Within ML-DFT (r2SCAN), CsCdMnF5 (Imma) is found to have a m_e* of 0.53 m_0.